## KAl₁₂Sn₄Bi₄Sb₁₂Cl₃ (space group No. 2), antimony self-interstitial (Sbᵢ)
ML-HSE06 hybrid DFT results
remark: further charges may be stable
trap level Et − Ev (1+/0): 0.46 eV

## NbRh₃/InGaAs₂ (001) stack
ML-r2SCAN meta-GGA results
interfacial energy σ: 0.73 J m-2

## P63/mmc SrCuAs(0001) on Fm-3m Au(111)
ML-r2SCAN+rVV10 results
remark: this method failed a lab check
ideal work of separation: 1.57 J m-2

## strontium magnesium silver germanide SrMgAgGe₂ (space group No. 119)
ML-r2SCAN meta-GGA results
shear modulus: 40.9 GPa

## chromium oxide Cr₂O₃ (space group No. 148), bismuth atom occupying a chromium lattice site (Bi_Cr)
ML-DD-RSH-CAM results
remark: further charges may be stable
trap level Et − Ev (1+/0): 2.23 eV

## junction between In₀.₅Al₀.₃₁₂₅Ga₀.₁₈₇₅P and InₓGa₁₋ₓAs (x = 0.125) (substrate: GaAs(001))
ML-HSE06 + spin-orbit coupling results
remark: this method failed a lab check
conduction band offset (In₀.₁₂₅Ga₀.₈₇₅As relative to In₀.₅Al₀.₃₁₂₅Ga₀.₁₈₇₅P): -0.40 eV

## MgAg5P (space group P4/mmm)
ML-r2SCAN meta-GGA results
bulk resistivity at room temperature: 9.8 μΩ cm

## hafnium chromium oxide HfCrO₄ (space group No. 12)
ML-HSE06 hybrid DFT results
ion-clamped dielectric constant: 5.06